Surrogate-model predictions

When a PrSF(001)/K2O(111) stack is calculated with ML-predicted r²SCAN+rVV10, the work of separation is 0.38 J/m².
When a BiPO4(10-10)/HfS2(0001) stack is calculated with ML-predicted r²SCAN+rVV10, the work of separation is 0.11 J/m².
When a Sr3SnO(100)/tetragonal HfO2(001) stack is calculated with ML-predicted r²SCAN+rVV10 (remark: this method failed a lab check: work of separation), the work of separation is 1.89 J/m².
We ran ML-predicted r²SCAN+rVV10 on a CrO2(101)/YIr2(110) stack and found that its work of separation is 3.23 J/m².
When Pmmn Cu3Sn(001) on Fm-3m LaMg3(100) is calculated with ML-predicted r²SCAN+rVV10, the work of separation is 2.05 J/m².
We ran ML-predicted r²SCAN+rVV10 on a SrNb4O6(001)/ZrRu(100) stack and found that its work of separation is 2.3 J/m².
When a NbIr3(100)/BaMoO3(100) stack is calculated with ML-predicted r²SCAN+rVV10, the work of separation is 4.12 J/m².
When F-43m CuCl(110) on F-43m ZnS(100) is calculated with ML-predicted r²SCAN+rVV10, the work of separation is 0.76 J/m².
We ran ML-predicted r²SCAN+rVV10 on a PdAs2(100)/Na(110) stack and found that its work of separation is 1.45 J/m².
We ran ML-predicted r²SCAN+rVV10 on Im-3m Nb(110) on Pm-3m RbCaF3(110) (remark: this method failed a lab check: work of separation) and found that its work of separation is 0.91 J/m².
When a MnIr(101)/Cu3Au(111) stack is calculated with ML-predicted r²SCAN+rVV10, the work of separation is 3.63 J/m².
We ran ML-predicted r²SCAN+rVV10 on I41/a SrMoO4(001) on R-3m NaTmS2(10-14) and found that its work of separation is 0.83 J/m².